A fitted model's guesses for real and hypothetical materials (not first-principles results)

WPt12Zn3 (P4/mmm) by ML-r2SCAN => bulk modulus 248 GPa
In3P2 (P3m1) by ML-r2SCAN => bulk modulus 50.6 GPa